# A fitted model's guesses for materials that may not exist (not simulated directly)

[ML-r2SCAN] BiLuV2O8 (space group I-4m2): largest shear piezoelectric modulus d = 6.5 pC/N
[ML-r²SCAN+rVV10 and r²SCAN] ordered AlSb0.5As0.5 (space group No. 122): largest shear piezoelectric modulus d = 1.43 pC/N
[ML-r²SCAN and HSE06] ScNiGd3S7 (space group No. 173): largest shear piezoelectric modulus d = 10.8 pC/N
[ML-r2SCAN] AgZnGaSe3 (space group Cm): largest shear piezoelectric modulus d = 5.5 pC/N
[ML-r²SCAN+rVV10 and r²SCAN] SnCa4Se5 (space group No. 79): largest shear piezoelectric modulus d = 6.0 pC/N
[ML-r2SCAN] AlSi3N5 (space group No. 19): largest shear piezoelectric modulus d = 1.58 pC/N
[ML-r²SCAN+rVV10 and r²SCAN] SnYNaS4 (space group No. 4): largest shear piezoelectric modulus d = 13.5 pC/N
[ML-r2SCAN] Zr4Zn4O11 (space group No. 6): largest shear piezoelectric modulus d = 14.4 pC/N